Surrogate-model predictions for materials that may not exist (not first-principles results)

PbTe(100)/ZnGa2Te4(100) heterostructure by ML-r2SCAN+rVV10 with HSE06 band edges → valence band offset E_v(PbTe) − E_v(ZnGa2Te4) 0.9 eV
PbSe(111)/AlGa3N4(010) [wurtzite (11-20)] heterostructure by ML-r2SCAN+rVV10 with HSE06 band edges → valence band offset E_v(PbSe) − E_v(AlGa3N4) 1.9 eV